cesium tin phosphide (Cs2SnP2) (space group Ibam)
functional: ML-HSE06
high-frequency dielectric constant: 5.2

Fe3Ca/amorphous HfO2 interface, with 4.5 interfacial O atoms per nm²
functional: ML-r2SCAN
remark: a learned potential made the glass; this method failed a lab check
effective work function: 3.5 eV

Ir2Te (space group I4/mcm), Ir migration by the vacancy mechanism, path: the easiest
functional: ML-r2SCAN on a learned potential's paths
E_mig: 2.1 eV

Rb2Ba2Te3 (space group I213)
functional: ML-r2SCAN
predicted electronic band gap: 2.5 eV